Compound  Theory  Remark  Schottky barrier height for electrons [eV]
monolayer WSSe (Se side down)/Sn (101) interface  ML-r2SCAN+rVV10 with HSE06 band edges  this method failed a lab check  1.10
monolayer h-BN/NiSi₂ (111) interface  ML-r2SCAN+rVV10 with HSE06 band edges  this method failed a lab check  3.20